Estimated by a model fitted to DFT

At the surrogate r²SCAN+rVV10 level, cubic HoTe(100) on top of cubic Mo3Si(100) shows an ideal work of separation (W_sep) of 2.09 J m⁻².
At the surrogate r²SCAN+rVV10 level, antiperovskite Ti3InN(110) on top of fcc Pt(111) shows an ideal work of separation (W_sep) of 5.7 J m⁻².
According to surrogate r²SCAN+rVV10, orthorhombic Bi2SiO5(100) on top of orthorhombic AlGaN2(100) [wurtzite (11-20)] has an ideal work of separation (W_sep) of 3.6 J m⁻².
According to surrogate r²SCAN+rVV10, hexagonal MoC(10-10) on top of aragonite-type LaBO3(011) (remark: this method failed a lab check: work of separation) has an ideal work of separation (W_sep) of 0.62 J m⁻².
At the surrogate r²SCAN+rVV10 level, monoclinic Hf2Te(001) on top of cubic LaCd(110) shows an ideal work of separation (W_sep) of 1.41 J m⁻².
According to surrogate r²SCAN+rVV10, hexagonal WC(10-11) on top of tetragonal Fe2B(101) has an ideal work of separation (W_sep) of 4.15 J m⁻².
At the surrogate r²SCAN+rVV10 level, trigonal Ti2O(0001) on top of cubic TiW(110) [bcc (110)] shows an ideal work of separation (W_sep) of 4.69 J m⁻².
According to surrogate r²SCAN+rVV10, P-3m1 Sb2Te(0001) on I4/m CsAgO(110) (remark: this method failed a lab check: work of separation) has an ideal work of separation (W_sep) of 0.31 J m⁻².
According to surrogate r²SCAN+rVV10, orthorhombic ScGe(001) on top of fcc Cu(110) has an ideal work of separation (W_sep) of 2.52 J m⁻².
At the surrogate r²SCAN+rVV10 level, Pnma Cr3C2(101) on P63/mmc WSe2(0001) (remark: this method failed a lab check: work of separation) shows an ideal work of separation (W_sep) of 0.92 J m⁻².
At the surrogate r²SCAN+rVV10 level, fcc Rh(111) on top of tetragonal InGaAs2(100) [zincblende (110)] (remark: this method failed a lab check: work of separation) shows an ideal work of separation (W_sep) of 2.86 J m⁻².
At the surrogate r²SCAN+rVV10 level, Fm-3m Au(110) on C2/m TiO(20-1) shows an ideal work of separation (W_sep) of 2.62 J m⁻².